ML-r2SCAN+rVV10 with HSE06 band edges gives C2/c Y2SiO5(20-1) on R-3m CuRhO2(01-12) a valence offset (film less substrate) of -2.1 eV.
ML-r2SCAN+rVV10 with HSE06 band edges predicts that a ZrSiO4(110)/Ca3BN3(110) stack has a valence offset (film less substrate) of -4.6 eV.
ML-r2SCAN+rVV10 with HSE06 band edges predicts that a Mg2Ge(110)/SrTiO3(100) stack, fit 2 has a valence offset (film less substrate) of 3.3 eV.
ML-r2SCAN+rVV10 with HSE06 band edges gives P63/mmc WSe2(0001) on R-3m MgCN2(01-12) a valence offset (film less substrate) of 1.0 eV.
ML-r2SCAN+rVV10 with HSE06 band edges predicts that a CaPdF6(01-12)/LaYO3(110) stack has a valence offset (film less substrate) of -2.5 eV.
ML-r2SCAN+rVV10 with HSE06 band edges predicts that a Ba3W2O9(11-20)/BaSi2O5(100) stack has a valence offset (film less substrate) of 1.1 eV.
ML-r2SCAN+rVV10 with HSE06 band edges gives R-3c Ga2O3(01-12) on I-42d CuInS2(101) a valence offset (film less substrate) of -2.8 eV.
ML-r2SCAN+rVV10 with HSE06 band edges predicts that a Ge2As2Te5(0001)/Ba2ZnN2(001) stack, fit 2 has a valence offset (film less substrate) of -0.1 eV.
ML-r2SCAN+rVV10 with HSE06 band edges gives R-3m KLaO2(10-14) on R-3m RbSmO2(10-14) (remark: 4f levels left out) a valence offset (film less substrate) of 0.0 eV.
ML-r2SCAN+rVV10 with HSE06 band edges predicts that a rhombohedral Al2O3(0001)/Ta2O5(110) stack has a valence offset (film less substrate) of -0.3 eV.
ML-r2SCAN+rVV10 with HSE06 band edges gives a SrSiO3(11-1)/CuGaSe2(101) stack a valence offset (film less substrate) of -3.5 eV.
ML-r2SCAN+rVV10 with HSE06 band edges predicts that an InAs(110)/Na2Te(110) stack has a valence offset (film less substrate) of 1.1 eV.
ML-r2SCAN+rVV10 with HSE06 band edges predicts that P-4m2 Ga2AsP(100) [zincblende (110)] on R-3m CaCN2(11-20) has a valence offset (film less substrate) of 2.0 eV.
ML-r2SCAN+rVV10 with HSE06 band edges predicts that a K2SiF6(111)/Mg2Si(111) stack has a valence offset (film less substrate) of -7.2 eV.
ML-r2SCAN+rVV10 with HSE06 band edges predicts that a Sc2S3(001)/MgSc2S4(110) stack has a valence offset (film less substrate) of 0.6 eV.
ML-r2SCAN+rVV10 with HSE06 band edges gives a LaAsTe(101)/c-BN(110) stack a valence offset (film less substrate) of 3.4 eV.
ML-r2SCAN+rVV10 with HSE06 band edges predicts that a K2PtS2(011)/BaMg2Sb2(10-11) stack has a valence offset (film less substrate) of -1.2 eV.
ML-r2SCAN+rVV10 with HSE06 band edges predicts that a Bi2Te2Se(0001)/BaNb2O6(010) stack has a valence offset (film less substrate) of 2.4 eV.
ML-r2SCAN+rVV10 with HSE06 band edges gives R-3m KLaO2(10-14) on Fm-3m Yb(100) a valence offset (film less substrate) of -3.8 eV.
ML-r2SCAN+rVV10 with HSE06 band edges gives a Si3Ge(112) [diamond structure (110)]/rhombohedral InSe(0001) stack a valence offset (film less substrate) of 0.4 eV.
ML-r2SCAN+rVV10 with HSE06 band edges gives Pna21 MgSiN2(100) on F-43m InSb(110) a valence offset (film less substrate) of -2.0 eV.
ML-r2SCAN+rVV10 with HSE06 band edges gives a Si(110)/rhombohedral Al2O3(11-23) stack, fit 2 a valence offset (film less substrate) of 4.1 eV.
ML-r2SCAN+rVV10 with HSE06 band edges predicts that a CdBr2(0001) [4H polytype]/Ba3P4(110) stack has a valence offset (film less substrate) of -3.5 eV.
ML-r2SCAN+rVV10 with HSE06 band edges predicts that a NaYS2(10-14)/Ca2AsI(10-14) stack has a valence offset (film less substrate) of -1.7 eV.
ML-r2SCAN+rVV10 with HSE06 band edges predicts that I-42d MgSiAs2(001) on R-3m KSmS2(10-14) (remark: 4f levels left out) has a valence offset (film less substrate) of 1.3 eV.
ML-r2SCAN+rVV10 with HSE06 band edges predicts that a RbSmSe2(0001)/BaO2H2(10-1) stack (remark: 4f levels left out) has a valence offset (film less substrate) of 2.8 eV.
ML-r2SCAN+rVV10 with HSE06 band edges predicts that a ScNiBi(110)/cubic PbTiO3(100) stack has a valence offset (film less substrate) of 2.8 eV.
ML-r2SCAN+rVV10 with HSE06 band edges gives a ZnSb2O6(100)/WSe2(0001) stack a valence offset (film less substrate) of -3.2 eV.
ML-r2SCAN+rVV10 with HSE06 band edges gives a Ba2ZrO4(110)/Al4C3(0001) stack a valence offset (film less substrate) of -2.5 eV.
ML-r2SCAN+rVV10 with HSE06 band edges predicts that a SrO(100)/RuSb2(010) stack has a valence offset (film less substrate) of -0.5 eV.
ML-r2SCAN+rVV10 with HSE06 band edges predicts that an AgScO2(01-12)/Sr4P2O(001) stack has a valence offset (film less substrate) of -1.9 eV.
ML-r2SCAN+rVV10 with HSE06 band edges gives I4/mmm Na2HgO2(001) on R-3m Bi2Se3(0001) a valence offset (film less substrate) of 0.6 eV.